Machine-learning estimates, not calculations

Compound & Symmetry & System & Method & Result \\
\hline
AlN & P63mc & 0 state of diffusing Ru interstitials, wurtzite & ML-r2SCAN & long-range migration barrier 1.41 eV \\
SiC & P63mc & +1 state of vacancy-mediated Mo_C (V_C partner), 4H & ML-estimated r2SCAN & hopping barrier for long-range diffusion 5.42 eV \\
zinc-blende GaSb & - & Cd_Ga–V_Ga complex with charge -2 & ML-predicted r2SCAN & hopping barrier for long-range diffusion 1.85 eV \\
HfSiO4 & I41/amd & Sb migration by the interstitial mechanism, zircon-type, charge +1 & ML-r2SCAN & migration enthalpy 0.63 eV \\
zinc-blende ZnSe & - & diffusing Ru interstitials with charge +1 & surrogate r2SCAN & hopping barrier for long-range diffusion 0.67 eV \\
MgO & Fm-3m & Fe(Mg) diffusing via V(Mg) [-1], rock-salt & ML-predicted HSE06 & migration barrier 2.34 eV \\
zinc-blende AlAs & - & mobile interstitial B [0] & ML-estimated HSE06 & migration barrier 0.82 eV \\
GaP & F-43m & -1 state of N atom at an interstitial site, zinc-blende & surrogate HSE06 & migration barrier 1.61 eV \\
GeO2 & - & Br_int carrying total charge -1, rutile & ML-estimated HSE06 & migration enthalpy 0.44 eV \\
bixbyite Sc2O3 & - & interstitial Mn atoms [+3] & surrogate HSE06 & energy barrier for diffusion (excluding formation) 1.34 eV \\
β-Ga2O3 & - & interstitial Sb atoms, q = -1 & ML-predicted r2SCAN & migration energy 0.48 eV \\
C & Fd-3m & Hf on interstitial sites carrying total charge +2, diamond-cubic & estimated r2SCAN & migration barrier 3.37 eV \\